Estimated by a model fitted to DFT

Formula  Theory  Remark  Result
film of A15 W (110) on Ba3SiO5 (001)  estimated r²SCAN+rVV10  this method failed a lab check: work of separation  work of separation per unit area 1.5 J/m^2
Al (111)/MoC (10−11)  estimated r²SCAN+rVV10  this method has passed no lab check, and failed one on pairs that react  interface separation energy 3.4 J/m^2
I-4 Ni3P(100) on P-3m1 Mg3Nb6O11(01-12)  estimated r²SCAN+rVV10  this method failed a lab check: work of separation  work of separation per unit area 2.1 J/m^2
film of LaH2 (111) on CdCN2 (01-12)  estimated r²SCAN+rVV10  this method failed a lab check: work of separation  work of separation per unit area 1.2 J/m^2
film of Nb (110) on Nb3Pt (110)  estimated r²SCAN+rVV10  -  work of separation per unit area 4.5 J/m^2
P63mc GaN(0001)A on P63/mmc GaSe(0001)  estimated r²SCAN+rVV10  -  work of separation per unit area 0.6 J/m^2
film of Ta2B (001) on Cu2GeTe3 (010)  estimated r²SCAN+rVV10  -  work of separation per unit area 2.6 J/m^2
film of Au (111) on ZrRh3 (111)  estimated r²SCAN+rVV10  -  work of separation per unit area 3.4 J/m^2